monoclinic Sc3Au7Ga4 [C2/m, no. 12], pair of Au_Ga and Ga_Au antisite defects, charge: 0 by ML-r2SCAN → antisite pair formation energy (nearby sites) 0.03 eV
orthorhombic Ca2LaIr [Amm2, no. 38], pair of Ir_Ca and Ca_Ir antisite defects, charge: 0 by ML-r2SCAN → antisite pair formation energy (nearby sites) 3.22 eV